{"formula": "(1 0 1)-oriented orthorhombic ZrCr2GeSe6 surface", "sg": "Fdd2", "xc": "ML-r2SCAN", "ionization potential (IP) [eV]": 5.18}
{"formula": "(1 1 0)-oriented B2 KI surface", "xc": "ML-r2SCAN+rVV10", "ionization potential (IP) [eV]": 5.45}
{"formula": "(0 1 0)-oriented triclinic VTiTbN4 surface", "sg": "P-1", "xc": "ML-r2SCAN", "remark": "4f levels left out", "ionization potential (IP) [eV]": 5.36}
{"formula": "Rb2USnS4", "sg": "P2/m", "case": "(001) surface", "xc": "ML-r2SCAN+rVV10", "ionization potential (IP) [eV]": 2.07}
{"formula": "(1 1 1)-oriented orthorhombic Zn2GeO3 surface", "sg": "Pna2_1", "xc": "ML-r2SCAN", "ionization potential (IP) [eV]": 5.65}
{"formula": "(0001)-oriented rhombohedral Al2Sr3C2O2 surface", "sg": "R-3m", "xc": "ML-r2SCAN", "ionization potential (IP) [eV]": 2.69}
{"formula": "(1 1 0)-oriented tetragonal MnSb2S4 surface", "sg": "P4_2/mbc", "xc": "ML-r2SCAN", "ionization potential (IP) [eV]": 5.19}
{"formula": "(0001)-oriented rhombohedral ScY3O6 surface", "sg": "R-3", "xc": "ML-r2SCAN+rVV10", "ionization potential (IP) [eV]": 4.53}
{"formula": "W2SiSe4S2", "sg": "P-3m1", "case": "(0001) surface", "xc": "ML-r2SCAN", "ionization potential (IP) [eV]": 5.32}
{"formula": "(1 1 0)-oriented tetragonal VCd4Na3S8 surface", "sg": "P-4", "xc": "ML-r2SCAN", "ionization potential (IP) [eV]": 5.40}
{"formula": "(0001)-oriented hexagonal Mo3HgSe6 surface", "sg": "P-6m2", "xc": "ML-r2SCAN+rVV10", "ionization potential (IP) [eV]": 5.27}
{"formula": "(1 0 1)-oriented triclinic W2ThLa5O13Br5 surface", "sg": "P-1", "xc": "ML-r2SCAN+rVV10", "ionization potential (IP) [eV]": 6.51}